Estimates from a network trained on simulations for known or invented materials.

We ran ML-r²SCAN+rVV10 with HSE06 band edges on NdB6(111) on a CdO(100) substrate (remark: this method failed a lab check; 4f levels left out) and found that its n-type barrier height is -1.05 eV.

We ran ML-r²SCAN+rVV10 with HSE06 band edges on NiB(010) on a NdSF(001) substrate (remark: this method failed a lab check; 4f levels left out) and found that its n-type barrier height is -0.03 eV.

When La2BiO2(103) on a ScAl3N4(010) [wurtzite (11-20)] substrate is calculated with ML-r²SCAN+rVV10 with HSE06 band edges (remark: this method failed a lab check), the n-type barrier height is 2.24 eV.

When Ta(110) on a ScAlCO(01-12) substrate is calculated with ML-r²SCAN+rVV10 with HSE06 band edges (remark: this method failed a lab check), the n-type barrier height is 0.44 eV.